{"compound": "amorphous SiO2/HfO2 with an oxide layer of 75% Nb and 25% Be", "method": "ML-r2SCAN", "remark": "a learned potential made the glass; this method failed a lab check; the HfO2 is largely crystalline", "threshold voltage shift [V]": -0.12}
{"compound": "amorphous SiO2/HfO2 with a mixed-oxide dipole layer (75% Li, 25% W)", "method": "ML-r2SCAN", "remark": "a learned potential made the glass; this method failed a lab check; the HfO2 is largely crystalline", "threshold voltage shift [V]": -0.80}
{"compound": "amorphous SiO2/HfO2 with an oxide layer of 75% Al and 25% Tl", "method": "ML-r2SCAN", "remark": "a learned potential made the glass; this method failed a lab check; the HfO2 is largely crystalline", "threshold voltage shift [V]": -0.31}
{"compound": "amorphous SiO2/HfO2 with a mixed-oxide dipole layer (75% Pm, 25% Sc)", "method": "ML-r2SCAN", "remark": "a learned potential made the glass; this method failed a lab check; the HfO2 is largely crystalline", "threshold voltage shift [V]": -0.47}